Sr2GeTe4 (space group Ama2) / ML-r2SCAN+rVV10 / bulk modulus K 26.4 GPa
Ca<sub>2</sub>TiO<sub>9</sub>Sb<sub>2</sub> (space group Cc) / ML-DFT-r2SCAN / bulk modulus K 131 GPa
SrN (space group Immm) / ML-DFT-r2SCAN / bulk modulus K 52 GPa
Zn<sub>3</sub>Pd<sub>2</sub>Si (space group P-4m2) / ML-DFT-r2SCAN / bulk modulus K 132 GPa
Pr<sub>2</sub>DySiNi<sub>17</sub>BRu (space group Aea2) / ML-DFT-r2SCAN / bulk modulus K 171 GPa
BaRu4Si4 (space group I4/m) / ML-DFT-r2SCAN / bulk modulus K 149 GPa
Be<sub>2</sub>Ga<sub>3</sub>Si<sub>4</sub> (space group C2/m) / ML-DFT-r2SCAN / bulk modulus K 82 GPa
Ni<sub>3</sub>Co<sub>3</sub>Ta<sub>2</sub> (space group Pmmm) / ML-DFT-r2SCAN / bulk modulus K 246 GPa